1. VCo4Zn3 (No. 123): ML-DFT-r2SCAN E_form -0.04 eV/atom
2. amorphous Mg48Hf36Ta16 oxide: ML-r2SCAN+rVV10 (remark: a learned potential made the glass) mass density 6.96 g cm⁻³
3. α-Li3N(10-10) deposited on scheelite-type SrZnF4(001): ML-r2SCAN+rVV10 (remark: this method failed a lab check) interfacial work of separation 1.10 J/m2
4. LaxBi1−xScO3 (x = 0.5)/SrHfO3 heterojunction grown on PbTiO3(001): an ML model of a dielectric-dependent hybrid + spin-orbit coupling (remark: this method failed a lab check) conduction band discontinuity ΔEc (positive if higher in SrHfO3) 1.29 eV
5. olivine-type LiCdPO4, temperature: 300: ML-DFT-r2SCAN average LTC at room temperature excluding isotope scattering, from r2SCAN Boltzmann transport calculations 2.47 W/(m K)
6. a-Si0.57Al0.29Y0.14O1.785: ML-DFT-HSE06 (remark: a learned potential made the glass) predicted band gap Eg including band-tail states 5.79 eV
7. Ni2P/Ge(110) Schottky contact: ML-r2SCAN with HSE06 band edges (remark: this method failed a lab check) n-type SBH 0.58 eV
8. Bi/BP(110) Schottky contact: ML-DFT-r2SCAN interface energy 1.61 J/m2